Surrogate-model predictions

film of tetragonal Zr3Te(100) on cubic Ir(110)
functional: estimated r2SCAN+rVV10
ideal work of separation: 5.22 J m⁻²

film of orthorhombic Ta3S2(010) on B2 YAg(100)
functional: estimated r2SCAN+rVV10
ideal work of separation: 2.36 J m⁻²

P63/mcm Hf5Al3N(0001) on P-3m1 NiTe2(0001)
functional: estimated r2SCAN+rVV10
ideal work of separation: 2.27 J m⁻²

film of fcc Au(111) on orthorhombic ScGe2(010)
functional: estimated r2SCAN+rVV10
ideal work of separation: 2.48 J m⁻²

film of hexagonal C(0001) on rhombohedral RbLaO2(10-14)
functional: estimated r2SCAN+rVV10
remark: this method failed a lab check: work of separation
ideal work of separation: 0.36 J m⁻²

film of kagome CoSn(10-10) on bcc Na(110)
functional: estimated r2SCAN+rVV10
ideal work of separation: 1.29 J m⁻²

film of bcc V(110) on tetragonal La2O2Te(103)
functional: estimated r2SCAN+rVV10
remark: this method failed a lab check: work of separation
ideal work of separation: 1.85 J m⁻²

film of tetragonal Co2B(101) on bcc Ta(100)
functional: estimated r2SCAN+rVV10
ideal work of separation: 5.22 J m⁻²

film of cubic HoTl(111) on hexagonal VB2(10-11)
functional: estimated r2SCAN+rVV10
ideal work of separation: 2.47 J m⁻²

Pm-3m Fe4N(110) on I4/mmm MoSi2(101)
functional: estimated r2SCAN+rVV10
ideal work of separation: 3.76 J m⁻²

film of cubic K2Pt(110) on cubic PrN(100)
functional: estimated r2SCAN+rVV10
ideal work of separation: 0.74 J m⁻²

interface between Co(0001) and ZnGa2O4(001)
functional: estimated r2SCAN+rVV10
remark: this method failed a lab check: a work of adhesion's change between two substrates
ideal work of separation: 1.41 J m⁻²